PtSn2 on SiGe(110) by ML-r²SCAN with HSE06 band edges (remark: this method failed a lab check) → electron barrier height 0.83 eV
RuCu₂KI₈ (No. 2) by ML-r²SCAN+rVV10 → hole effective mass m_h* 2.12 m_0
Mg₂W (No. 139) by ML-r²SCAN, from the Fermi surface → average Drude plasma frequency 4.64 eV
Al₃Mn₄ (No. 12) by ML-r2SCAN → formation enthalpy -0.20 eV/atom
amorphous Te₄₈Sb₂₂Se₂₁Ge₉ by ML-r²SCAN+rVV10 (remark: a learned potential made the glass) → ΔE_f -0.03 eV/atom
PrOs2B2 (Fddd), neutral Os vacancy, Os-rich by ML-r2SCAN → defect formation energy 2.50 eV
GaMoTiC (No. 187) by ML-PBEsol → intrinsic resistivity at 300 K 25.4 uOhm cm
Yb3Ge5 on BP(001) by ML-r2SCAN → interface energy E_int 0.80 J/m2
Pb(001) on Sb2O3(100) (valentinite structure) by ML-r²SCAN+rVV10 with HSE06 band edges → electron barrier height 1.16 eV
amorphous As₆₄Se₂₇Ge₉ by ML-r²SCAN with HSE06's shift (remark: a learned potential made the glass; this method failed a lab check) → estimated Tauc band gap 1.07 eV
Hg₃Se₂F₂ (No. 199) by ML-r2SCAN → hole effective mass m_h* 2.78 m_0
In0.25Al0.75As0.125Sb0.875/AlSb on ZnTe(110) by ML-HSE06 with spin–orbit coupling (remark: this method failed a lab check) → valence band offset E_v(In₀.₂₅Al₀.₇₅As₀.₁₂₅Sb₀.₈₇₅) − E_v(AlSb) 0.08 eV